Estimates for ideal, clean interfaces

Q: What does ML-r²SCAN+rVV10 give for a Hf(0001)/C-terminated WC(0001) stack (remark: this method has passed no lab check, and failed one on pairs that react)?
A: The interfacial work of separation is 8.1 J/m2.

Task: estimate the ML-r²SCAN+rVV10 result for Pm-3m CuAu3(110) on Fddd Sc2Se3(001) (remark: this method failed a lab check: work of separation).
Answer: interfacial work of separation 1.2 J/m2

Task: estimate the ML-r²SCAN+rVV10 result for Pm-3m TmIn3(111) on Pm-3m BaNbO3(111).
Answer: interfacial work of separation 2.3 J/m2

Q: What does ML-r²SCAN+rVV10 give for tetragonal Ni3P(100) on a cubic CdSe(100) substrate (remark: this method failed a lab check: work of separation)?
A: The interfacial work of separation is 1.9 J/m2.

Q: What does ML-r²SCAN+rVV10 give for cubic HfN(100) on a cubic Ag2O(100) substrate (remark: this method failed a lab check: work of separation)?
A: The interfacial work of separation is 3.7 J/m2.

Task: estimate the ML-r²SCAN+rVV10 result for hexagonal Ho(10-10) on a C49 HfGe2(001) substrate.
Answer: interfacial work of separation 2.9 J/m2

Task: estimate the ML-r²SCAN+rVV10 result for CsCl-type ErMg(110) on a tetragonal MnIr(101) substrate.
Answer: interfacial work of separation 3.3 J/m2

Q: What does ML-r²SCAN+rVV10 give for tetragonal Nb5Si3(110) on a B2 HoHg(110) substrate?
A: The interfacial work of separation is 2.9 J/m2.

Q: What does ML-r²SCAN+rVV10 give for Pm-3m TmAu(110) on Fd-3m ScNi2(100)?
A: The interfacial work of separation is 2.9 J/m2.

Q: What does ML-r²SCAN+rVV10 give for I-43d Y2C3(110) on P4/mmm MnPt(001)?
A: The interfacial work of separation is 2.4 J/m2.

Task: estimate the ML-r²SCAN+rVV10 result for cubic Xe(111) on a monoclinic BiO2(100) substrate.
Answer: interfacial work of separation 0.1 J/m2

Q: What does ML-r²SCAN+rVV10 give for Fm-3m RbI(110) on Immm K2PtS2(001)?
A: The interfacial work of separation is 0.4 J/m2.

Q: What does ML-r²SCAN+rVV10 give for P-3m1 Ag2F(01-11) on Pm-3m CsAu(110) (remark: this method failed a lab check: work of separation)?
A: The interfacial work of separation is 0.9 J/m2.

Q: What does ML-r²SCAN+rVV10 give for Fm-3m Au(100) on Pna21 CdP2(100) (remark: this method failed a lab check: work of separation)?
A: The interfacial work of separation is 1.4 J/m2.

Task: estimate the ML-r²SCAN+rVV10 result for cubic PbTiO3(100) on a tetragonal Cu2CdSiTe4(001) substrate.
Answer: interfacial work of separation 0.6 J/m2

Q: What does ML-r²SCAN+rVV10 give for a Pb(001)/CdF2(111) stack (remark: this method failed a lab check: a work of adhesion's change between two substrates)?
A: The interfacial work of separation is 0.6 J/m2.

Task: estimate the ML-r²SCAN+rVV10 result for I4/mmm In(101) on P3121 GeO2(10-10) (remark: this method failed a lab check: work of separation).
Answer: interfacial work of separation 1.8 J/m2

Q: What does ML-r²SCAN+rVV10 give for orthorhombic Pt2Ge3(100) on an orthorhombic PtGe(001) substrate?
A: The interfacial work of separation is 2.3 J/m2.

Q: What does ML-r²SCAN+rVV10 give for cubic HoTl(100) on a C49 HfGe2(010) substrate?
A: The interfacial work of separation is 3.3 J/m2.

Q: What does ML-r²SCAN+rVV10 give for tetragonal NbAs(101) on a cubic LaPd3(111) substrate?
A: The interfacial work of separation is 2.2 J/m2.

Q: What does ML-r²SCAN+rVV10 give for Al(001) on YAlO3(010) (orthorhombic perovskite structure) (remark: this method failed a lab check: a work of adhesion's change between two substrates)?
A: The interfacial work of separation is 2.3 J/m2.

Q: What does ML-r²SCAN+rVV10 give for orthorhombic ScSi(010) on a cubic ZrO2(110) substrate (remark: this method failed a lab check: work of separation)?
A: The interfacial work of separation is 2.2 J/m2.

Task: estimate the ML-r²SCAN+rVV10 result for Os(0001) on Nb2C(01−11) (anti-CdI2 structure) (remark: this method has passed no lab check, and failed one on pairs that react).
Answer: interfacial work of separation 4.8 J/m2

Q: What does ML-r²SCAN+rVV10 give for P63/mcm Ti5Si3(10-10) on P21/c TaON(100) (remark: this method failed a lab check: work of separation)?
A: The interfacial work of separation is 3 J/m2.

Q: What does ML-r²SCAN+rVV10 give for tetragonal ZrAl3(001) on a marcasite-type NiSb2(010) substrate?
A: The interfacial work of separation is 2.1 J/m2.

Task: estimate the ML-r²SCAN+rVV10 result for cubic AcH2(111) on a hexagonal YGa2(11-20) substrate.
Answer: interfacial work of separation 2 J/m2

Q: What does ML-r²SCAN+rVV10 give for V(110) on CaTiO3(100) (orthorhombic perovskite structure) (remark: this method failed a lab check: a work of adhesion's change between two substrates)?
A: The interfacial work of separation is 2.5 J/m2.

Task: estimate the ML-r²SCAN+rVV10 result for hexagonal LaCu2(0001) on a trigonal Li2CeP2(0001) substrate (remark: this method failed a lab check: work of separation).
Answer: interfacial work of separation 1.7 J/m2

Q: What does ML-r²SCAN+rVV10 give for Fm-3m TiC(100) on Fm-3m Ca(110)?
A: The interfacial work of separation is 1.4 J/m2.

Q: What does ML-r²SCAN+rVV10 give for body-centered cubic Ta(111) on a rhombohedral RbLaO2(10-14) substrate (remark: this method failed a lab check: work of separation)?
A: The interfacial work of separation is 1.6 J/m2.

Q: What does ML-r²SCAN+rVV10 give for a Hf(0001)/Nb2C(01−12) stack (remark: this method has passed no lab check, and failed one on pairs that react)?
A: The interfacial work of separation is 3.8 J/m2.

Task: estimate the ML-r²SCAN+rVV10 result for CsCl-type PrMg(100) on a cubic LaMg(100) substrate.
Answer: interfacial work of separation 1.8 J/m2